| Crystal | Space group | Method | Remark | Result |
|---|---|---|---|---|
| AgF12Rb6 | R-3, no. 148 | ML-DFT-r2SCAN | - | in-plane (ab) electron effective mass 17 mₑ |
| C20H30F6BaP | C2/m, no. 12 | ML-r²SCAN+rVV10 | - | net magnetic moment μ 0.00 μB per atom |
| Ga3YZn | I-4m2, no. 119 | ML-DFT-r2SCAN | - | interband contribution to ε_2 at 1 eV 39 |
| amorphous N81B19 at 2.362 g/cm³ | - | ML-r²SCAN+rVV10 | a learned potential made the glass; the potential biases the coordination | mean coordination 3 |
| Ca4Pd5Zn | P4/mmm, no. 123 | ML-DFT-r2SCAN | - | absorption cross section per particle volume (C_abs/V) for a small sphere immersed in water, 700 to 1350 nm 4.4 μm²/μm³ |
| Ba8N4Sn | R-3m, no. 166 | ML-r²SCAN+rVV10 | - | reflectance at a wavelength of 550 nm 30 % |
| KAuBr2Cl2 | C2/c | ML-r²SCAN+SOC | - | k-linear conduction-band spin-splitting coefficient 0.000 eV Å |
| ZnB2Ir2Au | P-3 | ML-DFT-r2SCAN | - | largest principal value of ω_p 4.9 eV |
| CuNiTa4 | I422, no. 97 | ML-DFT-r2SCAN | - | reflectance at a wavelength of 450 nm 54 % |
| Ra2SrBr3F3 | Immm | ML-DFT-r2SCAN | - | max. phonon frequency 346 cm⁻¹ |
| Ta12WO33 | C2 | ML-DFT-HSE06 | - | optical reflectivity at photon energies below E_g 0.12 |
| rubidium tetraiodozincate (Rb2ZnI4) | P2_1/c, no. 14 | ML-r²SCAN+rVV10 | - | universal anisotropy index A^U 0.8 |